Rough figures, taken from calculations and perturbed at random

1. monoclinic HfO2, first-neighbour pair formed by a single O vacancy and the Nb_Hf substitutional defect: approximate HSE06 binding energy (positive if they attract) (Nb_Hf(+1) + v_O(+1) → Nb_Hf–v_O(+2)) 0.51 eV